Surrogate-model predictions

Calculations on zirconia(110) (Pca2_1) with a trinickel diselenide (01-12) (R32) overlayer with ML-predicted r2SCAN+rVV10 (remark: this method failed a lab check: work of separation) yield a separation work of 0.49 J m-2.